Estimated by a model fitted to DFT

{"formula": "Ti(0001)/BaO-terminated BaSnO₃(001)", "xc": "estimated r²SCAN+rVV10", "remark": "this method failed a lab check: a work of adhesion's change between two substrates", "work of separation W_sep [J/m²]": 1.58}
{"formula": "R-3m Y2C(0001) on I41/a BaWO4(101)", "xc": "estimated r²SCAN+rVV10", "remark": "this method failed a lab check: work of separation", "work of separation W_sep [J/m²]": 0.85}